Q: What does ML-r2SCAN meta-GGA give for the yttrium palladium selenide YPdSe [P4/nmm]?
A: The predicted bandgap energy is 0.0 eV.